These calculated values have been blurred a little, so none is exact.

Property: binding energy E_b for Fermi level at the host's own trapped hole's level (positive if bound); system: a Sr–Ti defect pair (SrHf–TiHf) in monoclinic HfO2 (remark: the host may rearrange around Sr_Hf–Ti_Hf(+1); a lower state of Sr_Hf–Ti_Hf(+1) may be missing; the host may rearrange around Sr_Hf(+2)); approximate HSE06 hybrid DFT value: about 0.30 eV.
Modelling Mg_i diffusion in hexagonal La2O3 (P-3m1, 2+ charge state) (remark: The lowest form's or the saddle's largest moves, in the smaller cell and then in HSE06, add up to over 0.8 Å, so HSE06's value is less sure) with approximate HSE06 hybrid DFT, one finds that the migration barrier in the (0 0 1) plane is 0.63 eV.
For an Al–vacancy defect pair (AlMg–VMg) in cubic MgO (Fm-3m), the (1+/0) thermodynamic transition level above the valence band edge expected from approximate HSE06 hybrid DFT is 0.31 eV.
For He_i diffusion in garnet Al5Y3O12 (Ia-3d, neutral charge state), the upper bound on the 3D migration barrier at the approximate r2SCAN meta-GGA level of theory is 2.0 eV.
Approximate HSE06 hybrid DFT | a Sn–Sn defect pair (SnIn–SnIn) in c-In2O3 | binding energy E_b for neutral pair from neutral constituents (positive if bound) | -0.89 eV
We report the approximate HSE06 (VASP, unrelaxed, k points: 2) change in electron Schottky barrier height for As substituting for Ge in an amorphous Ti0.62(Si,Ge)0.38 contact film on Si0.5Ge0.5 (sample 1, site 7, 8 Ti and 1 Si neighbors) as 0.0 eV.
Based on approximate r²SCAN (VASP, relaxed), the energy change on segregation from the bulk for the selenium atom replacing silicon at film site 1, with 2 titanium and 2 silicon neighbours, in wide sample 9 of an amorphous Ti0.50Si0.50 contact to silicon is estimated at -1.9 eV.
For a system consisting of an O–H defect pair (O_As–H_i) in zinc-blende GaAs, the approximate r2SCAN meta-GGA (2+/0) thermodynamic transition level above the valence band edge is 0.2 eV.
Turning to interstitial sodium at the interface of Si0.75Ge0.25 grown on (110)-oriented silicon (0.6·10¹⁴ at./cm²) (remark: the alloy is an ordered stand-in), the approximate r2SCAN meta-GGA impurity segregation energy (interface minus bulk Si0.75Ge0.25) amounts to about 0.0 eV.
